# Predictions of a model fitted to DFT (not simulated directly)

compound; symmetry; system; method; remark; result
rhombohedral InNi₈ (10-10); R-3; -; ML-r2SCAN; -; work function 4.5 eV
cubic MgAg(100)/cubic SrO(100) Schottky contact; -; -; ML-r²SCAN+rVV10 with HSE06 band edges; this method failed a lab check; n-type Schottky barrier 1.4 eV
SiGe/Y₀.₉Hf₀.₁O₁.₅₅ interface; -; -; ML-r²SCAN with hybrid band edges; "a learned potential made the glass; this method failed a lab check"; conduction-edge offset (barrier for electrons) 2.0 eV
orthorhombic Al₁₅Ta₁₅Sc₃MgNa; Pmm2; -; ML-r2SCAN; -; K0 116 GPa
tetragonal Ga₂MgGeN₄; I-42m; Nd_Ga, in the growth that favours it most; ML-r²SCAN with HSE06 band edges; further charges may be stable; formation energy with the Fermi level at midgap 2.4 eV
gurimite (barium orthovanadate); -; F_O; ML-r²SCAN with HSE06 band edges; further charges may be stable; trap level Et − Ev (+/0) 3.8 eV
amorphous Sc63Ti16Cu12Al9 oxide; -; -; ML-r²SCAN+rVV10; a learned potential made the glass; modulus of elasticity in tension 131 GPa
orthorhombic Mn₃BaS₄; Pnma; Sᵢ, in the growth that favours it most; ML-r²SCAN+rVV10 with HSE06 band edges; further charges may be stable; formation energy with the Fermi level at midgap 0.9 eV
Si₂₁.₃La₉.₈Ti₃.₈O₆₅ glass; -; -; an ML model of a learned potential; -; dens. 3.6 g cm⁻³
Cs6MgIn4TiSe12; P2/m; (131) surface; ML-r2SCAN; -; VBM depth below vacuum 4.4 eV
cubic manganese (Mn); Fm-3m; Al in dilute solid solution; ML-r2SCAN; -; heat of solution ΔH_sol from the pure element -0.8 eV
rhombohedral Mg₉Sc₂Sr; R-3m; -; ML-r2SCAN; -; formation energy from the elements 0.0 eV/atom
orthorhombic GaCu₂SrSi; Imm2; -; ML-r2SCAN; -; predicted bandgap 0.0 eV
orthorhombic GaMnTa (110); Cmcm; -; ML-r2SCAN; -; surface energy σ 2.1 J m⁻²
Al₃₈.₁Mg₂.₄O₅₉.₅ glass; -; -; ML-r²SCAN+rVV10; a learned potential made the glass; dens. 3.1 g cm⁻³
monoclinic ordered Sr₁.₅Ca₁.₅MgNb₂O₉; P2₁/c; -; ML-r2SCAN; -; Tr(κL)/3 of the isotopically pure material at room temperature (BTE, r2SCAN functional) 2.6 W/m-K
rhombohedral LuYO₂ (0001); R-3m; -; ML-r2SCAN; -; work function 3.5 eV
VTe₂/1L PtSe₂ contact; -; -; ML-r²SCAN+rVV10; -; ideal work of separation (unrelaxed) 0.3 J m⁻²
La₂₁.₁Si₁₈.₇O₄₂.₁N₁₈ glass; -; -; ML-HSE06; a learned potential made the glass; predicted bandgap with tail states 4.1 eV
orthorhombic CaSnC₂O₆; P2₁2₁2; -; ML-r2SCAN; -; predicted bandgap 4.1 eV
AlP₀.₄₃₇₅As₀.₅₆₂₅/Al₀.₇₅In₀.₂₅P grown on Al₀.₄₃₇₅Ga₀.₅₆₂₅As₀.₅₆₂₅Sb₀.₄₃₇₅(110); -; -; ML-HSE06 + spin-orbit coupling; this method failed a lab check; conduction band lineup (second layer measured from the first layer) 0.0 eV
orthorhombic BiSnMg₁₄ (001); Amm2; -; ML-r2SCAN; -; work function 3.8 eV
hexagonal hafnium (Hf); P6₃/mmc; Sc in dilute solid solution; ML-r2SCAN; -; heat of solution ΔH_sol from the pure element 0.0 eV
monoclinic InBeRbCl₄; P2₁/m; -; ML-r²SCAN+rVV10; -; average electron effective mass 1.0 m_0
cubic InIrNiMg; F-43m; Vac_Ni×, Ni-rich; ML-r2SCAN; -; formation energy 0.1 eV
triclinic Sn₂MgSrO₆ (001); P-1; -; ML-r2SCAN; -; VBM depth below vacuum 4.6 eV
Pb in Ag at 600 K; -; -; ML-r2SCAN; -; grain boundary segregation free energy -0.3 eV
orthorhombic Pt₈Y₂P; Amm2; -; ML-r2SCAN; -; ωp 3.7 eV
orthorhombic GaBa₂KO₄; Pnma; diffusion of interstitial K, ion charge: 2, path: the easiest; ML-r²SCAN on a learned potential's paths; -; migration energy 0.1 eV
rhombohedral IrSiSe₃; R-3; Ta_Ir; ML-DD-RSH-CAM; further charges may be stable; trap level Et − Ev (+/0) 0.9 eV
Pnma NiGe(011) on Pa-3 ZnSe2(100); -; -; ML-r²SCAN+rVV10; this method failed a lab check; ideal work of separation (W_sep) 1.1 J m⁻²
4H-SiC/Zn₀.₇Pr₀.₃O₀.₈₄N₀.₂₁ interface; -; -; ML-r²SCAN with hybrid band edges; "a learned potential made the glass; this method failed a lab check; 4f levels left out"; conduction-edge offset (barrier for electrons) -1.3 eV